Ca2Pt3AuGa4 [#115]
functional: ML-r²SCAN
Q_LSP (−ε′/ε″) at 633 nm: 0.97

K3LiI4 [#65]
functional: ML-r2SCAN+rVV10 shifted to the HSE06 gap
RI at 589 nm: 1.81

LaPtZn [#6]
functional: ML-r²SCAN
perceptual lightness L*: 75.2

LiPtI5 [#15]
functional: ML-r²SCAN
m*_DOS,h: 2.72 m_0

Te2As2P8IrSe6 [#10]
functional: ML-r2SCAN+rVV10
maximum plasma frequency: 2.40 eV

ScMgAgAu [F-43m]
functional: ML-r²SCAN
interband ε2 at 3 eV: 8.5

AgSb7Te14 [#25]
functional: ML-r2SCAN+rVV10
F_vib(600 K): -255 meV per atom

Hf4Zn16Sn3Ge9 [#12]
functional: ML-r²SCAN
Q_LSP (−ε′/ε″) at 633 nm: 0.05

LaN3O9 [Pnma]
functional: ML-r²SCAN
DOS-weighted average phonon frequency ωav: 561 cm^-1

Ba5Ca3Mn3Ti5O24 [P1]
functional: ML-r2SCAN+U
splitting between the top valence band and the next same-spin band: 0.006 eV

Li4RaBi2 [#166]
functional: ML-r2SCAN+rVV10
electron effective mass me* along the c direction: 0.36 m_0

Zr8Al3Te4S6 [#164]
functional: ML-r²SCAN
633 nm reflectance: 44.6 %